Estimated by a model fitted to DFT

We ran surrogate HSE06 on Ca(Hf)-Be(Hf) in monoclinic hafnium dioxide (P21/c, No. 14) (remark: shallow levels aren't counted) and found that its transition level above valence band (+1/0) is 0.6 eV. We ran ML-estimated HSE06 on N(i)-F(O) in tetragonal germanium oxide (remark: shallow levels aren't counted) and found that its transition level above valence band (+4/+3) is 0.07 eV. When N on P's site next to Na on In's site in zinc-blende InP (F-43m) is calculated with estimated HSE06 (remark: shallow levels aren't counted), the transition level above valence band (-1/-2) is 0.4 eV. When P on O's site next to Si on O's site in beta-Ga2O3 (C2/m) is calculated with ML-estimated HSE06 (remark: shallow levels aren't counted), the transition level above valence band (+5/+3) is 1.22 eV. When interstitial Na next to interstitial Ni in zinc-blende CdTe (F-43m) is calculated with ML-HSE06 (remark: shallow levels aren't counted), the transition level above valence band (+3/+2) is 0.1 eV. We ran estimated HSE06 on V(Si)-Zn(Si) in zinc-blende carborundum (remark: shallow levels aren't counted) and found that its transition level above valence band (-1/-2) is 1.41 eV. We ran surrogate HSE06 on Na(Zr)-N(O) in monoclinic zirconium oxide (remark: shallow levels aren't counted) and found that its transition level above valence band (-1/-2) is 2.64 eV. When Cu(i)-Ag(Ge) in alpha-germanium is calculated with ML-HSE06 (remark: shallow levels aren't counted), the transition level above valence band (0/-1) is 0.36 eV. When Cr(i)-V(O) in bixbyite indium sesquioxide (Ia-3, No. 206) is calculated with surrogate HSE06 (remark: shallow levels aren't counted), the transition level above valence band (+2/+1) is 2.38 eV. When Cu(i)-Nb(Al) in alpha-aluminium oxide is calculated with surrogate HSE06 (remark: shallow levels aren't counted), the transition level above valence band (0/-1) is 6.96 eV. We ran ML-HSE06 on W(Ce)-P(Ce) in ceria (cerium(IV) oxide) (remark: shallow levels aren't counted) and found that its transition level above valence band (+2/+1) is 2.87 eV. We ran ML-estimated HSE06 on Ti(Mg)-Sr(Mg) in B1 magnesia (remark: shallow levels aren't counted) and found that its transition level above valence band (+2/+1) is 3.12 eV.